| Formula | Symmetry | System | Theory | Remark | Result |
|---|---|---|---|---|---|
| double perovskite Ba2LuBiO6 | - | - | ML-r2SCAN meta-GGA | - | hole mass 1.95 m_e |
| NiInGe2P4 | #82 | - | ML-r2SCAN+rVV10 | - | estimated band gap 0.00 eV |
| ZnPdO2 | #12 | at a temperature of 300 K | ML-r2SCAN meta-GGA | - | isotopically pure lattice thermal conductivity 19.0 W/(m K) |
| K2NiPd2S4 | #69 | - | ML-HSE06 hybrid DFT | - | estimated band gap 1.95 eV |
| NaCuTe(10-11) surface | #194 | - | ML-r2SCAN meta-GGA | - | ionization potential 3.60 eV |
| Mn3GaO6 | #206 | - | ML-r2SCAN meta-GGA | without LO-TO splitting | highest zone-center phonon 665 cm-1 |
| Ta2Ni/AlN(0001) Schottky contact | - | - | ML-r2SCAN with HSE06 band edges | this method failed a lab check | electron barrier 2.74 eV |
| GaAs1−xSbx (x = 0.9375)–ZnS1−xSex (x = 0.375) heterointerface, pseudomorphic on InP(001) | - | - | ML-HSE06 + spin-orbit coupling | this method failed a lab check | electron barrier from the first layer into the second -0.29 eV |
| a-Al2O3/IrTc interface, with 2 interfacial O atoms per nm² | - | - | ML-r2SCAN meta-GGA | a learned potential made the glass; this method failed a lab check | effective work function 4.88 eV |
| GaAlV2O6 | #146 | - | ML-r2SCAN+U+rVV10 | without LO-TO splitting | highest zone-center phonon 703 cm-1 |
| Rb3Fe2SbO9 | #164 | - | ML-HSE06 hybrid DFT | - | estimated band gap 0.00 eV |
| TaO2(100) grown on Ba3P2O8(0001) | - | - | ML-r2SCAN+rVV10 | this method failed a lab check | work of separation 0.30 J/m² |